Properties predicted by machine learning for possibly hypothetical materials

ML-r2SCAN+U run on NaBa4U3O12 (Im-3m, #229) finished: FM stabilisation energy against the most favourable competing order = -3 meV per magnetic atom
ML-r²SCAN run on Lu3Mn16Co2Si6Ge6 (R3m, #160) finished: FM stabilisation energy against the most favourable competing order = -42 meV per magnetic atom
ML-r2SCAN+rVV10 run on Y2Er4Fe6Si6C3 (C2/m) (remark: 4f moments left out) finished: FM stabilisation energy against the most favourable competing order = -52 meV per magnetic atom
ML-r²SCAN run on GaNiSn2 (Pmmm, #47) finished: FM stabilisation energy against the most favourable competing order = -1 meV per magnetic atom